Machine-learning estimates, not calculations

Calculations on the MgAu(111) [Pm$\bar{3}$m]/Ir$_{2}$P(111) [Fm$\bar{3}$m] interface with estimated r²SCAN+rVV10 yield a work of separation of 2.52 J/m².
Calculations on the CaSnO$_{3}$(010) [Pnma]/Al$_{4}$C$_{3}$(0001) [R$\bar{3}$m] interface with estimated r²SCAN+rVV10 yield a work of separation of 1.75 J/m².
Calculations on the InI(010) [Cmcm]/SiO$_{2}$(100) [I$\bar{4}$2d] interface with estimated r²SCAN+rVV10 yield a work of separation of 1.08 J/m².
With estimated r²SCAN+rVV10, we obtain for Pb(111) on a RhSi(001) substrate (remark: this method has passed no lab check, and failed one on pairs that react) a work of separation of 1.45 J/m².
Calculations on the MoP(10$\bar{1}$0) [P$\bar{6}$m2]/NiGe(011) [Pnma] interface with estimated r²SCAN+rVV10 yield a work of separation of 1.93 J/m².
Calculations on Re(0001) on an Al$_{2}$SiO$_{5}$(101) substrate with estimated r²SCAN+rVV10 (remark: this method failed a lab check: a work of adhesion's change between two substrates) yield a work of separation of 1.05 J/m².
Calculations on P4/mmm NbRu(110) on Cmcm ScGe(001) with estimated r²SCAN+rVV10 yield a work of separation of 3.14 J/m².
With estimated r²SCAN+rVV10, we obtain for the W$_{5}$Si$_{3}$(100) [I4/mcm]/ZnF$_{2}$(100) [P4$_{2}$/mnm] interface (remark: this method failed a lab check: work of separation) a work of separation of 1.46 J/m².
Calculations on the KH(110) [Fm$\bar{3}$m]/AlInAs$_{2}$(001) [P$\bar{4}$m2] [zincblende (100)] interface with estimated r²SCAN+rVV10 yield a work of separation of 1.09 J/m².
Calculations on the Pt$_{2}$Si(101) [I4/mmm]/IrO$_{2}$(100) [P4$_{2}$/mnm] interface with estimated r²SCAN+rVV10 yield a work of separation of 2.03 J/m².
With estimated r²SCAN+rVV10, we obtain for the BaHBr(001) [P4/nmm]/Cu$_{2}$CdSnTe$_{4}$(001) [I$\bar{4}$2m] interface a work of separation of 0.34 J/m².
Calculations on P63/mmc C(0001) on Fm-3m Au(110) with estimated r²SCAN+rVV10 yield a work of separation of 0.51 J/m².
Calculations on P-6m2 NbN(10-11) on R-3 CaPdF6(11-20) with estimated r²SCAN+rVV10 (remark: this method failed a lab check: work of separation) yield a work of separation of 4.64 J/m².
Calculations on P-3m1 Sb2Te(0001) on Fm-3m LaMg3(100) with estimated r²SCAN+rVV10 yield a work of separation of 1.9 J/m².
Calculations on P4/nmm ZrS(001) on I4/mmm Y2BiO2(101) with estimated r²SCAN+rVV10 yield a work of separation of 0.97 J/m².
Calculations on Fm-3m LaS(100) on I41/amd Sn(100) with estimated r²SCAN+rVV10 yield a work of separation of 1.52 J/m².